O5Ra2Se (space group Pnma, No. 62) / ML-r²SCAN / transverse elastic wave velocity vt: 2.13 km s⁻¹
Lu2O11Ti4 (space group C2/c, No. 15), Nb-on-Ti substitution (Nb_{Ti}) / ML-HSE06 (remark: further charges may be stable) / transition level ε(+1/0) measured down from the CBM: 0.81 eV
BPd5 (space group P2_1/c, No. 14) / ML-r²SCAN / stiffness coefficient c12: 145 GPa
Co3O6PtZn (space group Pm-3n, No. 223) / ML-r²SCAN shifted to the HSE06 gap / n(589 nm): 2.55
CuGe4Zr2 (space group Amm2, No. 38) / ML-r²SCAN / maximum on-site magnetic moment: 0.168 μB
Au6Cu4Ga3Hf18Mg3 (space group R3m, No. 160) / ML-r²SCAN / V/N: 19.1 Å³/atom
AlHfPuZn2 (space group Amm2, No. 38) / ML-r²SCAN / bulk resistivity times mean free path along the axis where the product is largest: 45.5 ×10⁻¹⁶ Ω m²
AgSbF6 (silver hexafluoroantimonate(V)) (space group R-3, No. 148) / ML-r²SCAN / non-SOC r2SCAN band gap: 2.22 eV
Fd-3m TiW(100) [bcc (100)] on F-43m GaP(110) / ML-r²SCAN+rVV10 / interface dipole Δ: -0.95 eV
Mn5TaRh6 (space group Immm) / ML-r²SCAN / imaginary dielectric function ε2 (interband only) at 0.75 eV: 38.0
Hg3SnTe2Cl6 (space group C2/m) / ML-r²SCAN+rVV10 shifted to the HSE06 gap / coefficient of direct absorption for 589 nm light: 0.0 per μm
GaO2Sc(12-32) surface (space group R-3m, No. 166) / ML-r²SCAN / predicted band gap energy at the crystal face: 0.95 eV